Approximate values: calculated results with some random noise added.

What does approximate HSE06 give for the pairing energy (neutral defects, isolated defects minus complex) of Bi on Si's site next to C on Si's site in diamond cubic Si (Fd-3m)? 0.38 eV.
The pairing energy (neutral defects, isolated defects minus complex) that approximate HSE06 assigns to a pair made of Ge replacing Ga and Sn replacing Ga in alpha-gallium mononitride is -0.62 eV.
Approximate HSE06 | a pair made of substitutional N and substitutional S in diamond-cubic germanium | pairing energy (neutral defects, isolated defects minus complex) | 2.3 eV
The pairing energy (neutral defects, isolated defects minus complex) that approximate HSE06 assigns to a pair made of Ga replacing Al and an O monovacancy in alpha-aluminum(III) oxide is 1.26 eV.
With approximate HSE06, the pairing energy (neutral defects, isolated defects minus complex) for B on Ge's site next to interstitial O in zinc-blende SiGe (F-43m, an ordered alloy) is about 1.42 eV.
At the approximate HSE06 level, the pairing energy (neutral defects, isolated defects minus complex) for a pair made of F replacing O and Sc replacing Hf in monoclinic ordered Hf<sub>0.5</sub>Zr<sub>0.5</sub>O<sub>2</sub> (Pc, monoclinic, modeled as an ordered alloy) is 4.66 eV.
Modelling a pair made of Ba replacing Hf and Si replacing Hf in baddeleyite-type hafnium(IV) oxide (remark: the host may rearrange around Ba_Hf–Si_Hf(0); the host may rearrange around Ba_Hf(0)) with approximate HSE06, one finds that the pairing energy (neutral defects, isolated defects minus complex) is 2.0 eV.
Note that the approximate HSE06 pairing energy (neutral defects, isolated defects minus complex) for a pair made of Si replacing Al and a H interstitial defect in θ-aluminum(III) oxide is 3.65 eV.
The table lists the approximate HSE06 pairing energy (neutral defects, isolated defects minus complex) for a pair made of Ti replacing Si and a N monovacancy in β-trisilicon tetranitride as 1.72 eV.
If approximate HSE06 is used for a pair made of a Ge monovacancy and an O monovacancy in rutile germanium(IV) oxide (remark: v_Ge–v_O can rearrange into a lower defect; v_Ge(0) can rearrange into a lower defect; the host may rearrange around v_Ge(0); v_Ge can rearrange into a lower defect), the resulting pairing energy (neutral defects, isolated defects minus complex) is 4.94 eV.
Next is a pair made of Re replacing W and a H interstitial defect in 2H-tungsten(IV) sulfide (remark: the donor level of Re_W is probably too deep), where approximate HSE06 puts the pairing energy (neutral defects, isolated defects minus complex) at 1.3 eV.
